Estimates for ideal, clean interfaces

Within ML-predicted r²SCAN+rVV10, hexagonal Nb2AlC(0001) grown on monoclinic Zn2V2O7(110) (remark: this method failed a lab check: work of separation) is found to have an interfacial work of separation of 3.52 J/m2.

P63/mmc MnAs(10-10) on Ibam V6Si5(110) was studied in ML-predicted r²SCAN+rVV10, where its interfacial work of separation equals 2.48 J/m2.

Within ML-predicted r²SCAN+rVV10, L12 ThRh3(100) grown on tetragonal BaTiO3(100) (remark: this method failed a lab check: work of separation) is found to have an interfacial work of separation of 2.93 J/m2.

Within ML-predicted r²SCAN+rVV10, I4/mmm HfH2(101) on I4/mmm Bi2O2Se(112) (remark: this method failed a lab check: work of separation) is found to have an interfacial work of separation of 1.34 J/m2.

orthorhombic CaAg(111) grown on 2H-AgAlO2(10-10) was studied in ML-predicted r²SCAN+rVV10 (remark: this method failed a lab check: work of separation), where its interfacial work of separation equals 1.69 J/m2.

cubic CdS(110) grown on cubic KMgF3(100) was studied in ML-predicted r²SCAN+rVV10, where its interfacial work of separation equals 0.45 J/m2.

Within ML-predicted r²SCAN+rVV10, MoSi2-type OsAl2(101) grown on trigonal HfS2(0001) is found to have an interfacial work of separation of 0.74 J/m2.

Pbam Ca2SnO4(010) on F-43m GaN(111)B was studied in ML-predicted r²SCAN+rVV10, where its interfacial work of separation equals 2.43 J/m2.